{"compound": "KAgPSe₃", "space_group": "No. 12", "method": "ML-r²SCAN+rVV10 shifted to the HSE06 gap", "ideal solar cell efficiency for a 0.5 μm thick absorber with direct absorption only [%]": 14}
{"compound": "Tm₄TeO₈", "space_group": "No. 2", "method": "ML-r²SCAN+U shifted to the HSE06 gap", "absorption coefficient at 589 nm from direct transitions [per μm]": 0}
{"compound": "LaHfRh6", "space_group": "P4/mmm", "method": "ML-DFT (r2SCAN)", "interconnect figure of merit ρλ [×10⁻¹⁶ Ω m²]": 10}
{"compound": "Ba₃LaYS₆", "space_group": "No. 167", "method": "ML-r²SCAN+rVV10", "vib. free energy (200 K) [meV/atom]": 4}